Machine-learning estimates, not calculations

1. YB12 (111)/La2GeI2 (0001) junction: surrogate r²SCAN+rVV10 (remark: this method failed a lab check: work of separation) interface separation energy 0.3 J/m2